Approximate values from a learned model for real and hypothetical materials (not simulated directly):

When PuBP2 [R-3c] is calculated with ML-r2SCAN meta-GGA, the compression modulus is 89 GPa.
We ran ML-r²SCAN+rVV10 on K4Rb6Re3Br12O7 [C2/m] and found that its compression modulus is 19 GPa.
When a neutral vacancy on the P sublattice (VP) in ZrCuPSe5 [C2/m] (P-rich limit) is calculated with ML-r2SCAN meta-GGA, the E_form is 2.1 eV.
When the (20-1) face of CdSiO3 [C2/m] is calculated with ML-r²SCAN+U+rVV10, the E_vac − E_VBM is 7.0 eV.
We ran ML-r²SCAN with HSE06 band edges on C replacing O (CO) in Sr4Ta2O9 [P6_3/m] (optimal growth conditions for forming the defect) (remark: further charges may be stable) and found that its formation energy ΔEf with the Fermi level at the center of the bandgap is 3.6 eV.
We ran ML-HSE06+SOC on an AlGaN (Al content 68.75%)/gallium arsenide heterostructure grown on GaN(0001) (remark: this method failed a lab check) and found that its band offset CBM(second layer) − CBM(first layer) is -0.8 eV.
We ran ML-r²SCAN+rVV10 on amorphous silicon strontium barium oxynitride (Si0.79Sr0.16Ba0.05O0.297N0.995) (remark: a learned potential made the glass) and found that its gravimetric density is 3.4 g/cm³.
We ran ML-HSE06 hybrid DFT on La4IrPS2 [Cmm2] and found that its predicted band-gap energy is 0.0 eV.